Machine-learning estimates, not calculations

{"compound": "4H-SiC", "system": "single Si atom replacing C and Se at a site normally held by C on neighbouring sites", "method": "surrogate HSE06", "binding energy of the 0 complex [eV]": -0.02}
{"compound": "HfO2", "space_group": "Pca21", "system": "nearest-neighbour pair of Lu at a site normally held by Hf and one Sn atom in place of a host Hf atom", "method": "surrogate HSE06", "remark": "shallow levels aren't counted", "transition level for 0/-1 relative to the VBM [eV]": 0.65}
{"compound": "HfZrO4", "space_group": "Pc", "system": "complex of a B_Hf substitution and a Ge atom occupying a Zr site, an ordered alloy", "method": "ML-predicted HSE06", "remark": "shallow levels aren't counted", "E_C − ε(-4/-5) [eV]": 0.04}
{"compound": "wurtzite AlN", "system": "N vacancy adjacent to the N vacancy", "method": "surrogate HSE06", "complex binding energy for total charge +4 [eV]": -1.09}
{"compound": "rutile SnO2", "space_group": "P42/mnm", "system": "nearest-neighbor pair of Y in place of one Sn atom and substitutional Re on the Sn sublattice", "method": "ML-predicted HSE06", "remark": "shallow levels aren't counted", "transition level below conduction band (+2/+1) [eV]": 0.73}
{"compound": "LaAlO3", "system": "Pt(i) carrying total charge 0, rhombohedral", "method": "estimated HSE06", "kinetic barrier to long-range diffusion [eV]": 1.5}
{"compound": "α-quartz SiO2", "system": "interstitial O as a nearest neighbour of a single Y atom replacing Si", "method": "ML-HSE06", "remark": "shallow levels aren't counted", "location of ε(-1/-3) above the valence band edge [eV]": 5.17}
{"compound": "2H-WSe2", "space_group": "P63/mmc", "system": "1NN complex of N occupying one Se site with a single Be atom replacing W", "method": "estimated HSE06", "remark": "shallow levels aren't counted", "location of ε(-2/-3) above the valence band edge [eV]": 1.16}
{"compound": "monoclinic ZrO2", "system": "Al_Zr-Zn_Zr complex", "method": "estimated HSE06", "remark": "shallow levels aren't counted", "thermodynamic 0/-1 level above the valence band [eV]": 1.04}
{"compound": "wurtzite GaN", "system": "Si on N's site next to a vacancy of N", "method": "ML-predicted HSE06", "remark": "shallow levels aren't counted", "ε(0/-1) above the valence band maximum [eV]": 3.19}
{"compound": "sapphire (Al2O3)", "system": "Mo on Al's site next to Se on O's site", "method": "surrogate HSE06", "binding energy (positive if they attract) (Mo_Al(+2) + Se_O(0) → Mo_Al–Se_O(+2)) [eV]": 0.68}
{"compound": "MgO", "space_group": "Fm-3m", "system": "B occupying one Mg site as a nearest neighbour of substitutional Cd on the Mg site", "method": "surrogate HSE06", "remark": "shallow levels aren't counted", "0/-1 level, VBM-referenced [eV]": 5.89}
{"compound": "β-Ga2O3", "system": "complex of substitutional Ag on the Ga sublattice and W in place of one Ga atom", "method": "estimated HSE06", "binding energy (positive if they attract) (Ag_Ga(-2) + W_Ga(+1) → Ag_Ga–W_Ga(-1)) [eV]": 0.96}
{"compound": "zinc-blende GaAs", "system": "complex of Ge replacing a Ga atom and S at an As site", "method": "ML-estimated HSE06", "equilibrium binding energy at the conduction band's bottom [eV]": 0.26}
{"compound": "α-CaF2", "system": "Ba_Ca-Cd_Ca complex", "method": "ML-predicted HSE06", "binding energy for all-neutral constituents [eV]": 0.25}
{"compound": "orthorhombic Si2N2O", "system": "vacancy of N next to interstitial Si", "method": "surrogate HSE06", "binding energy (positive if they attract) (Fermi level at the valence band's top) [eV]": -1.27}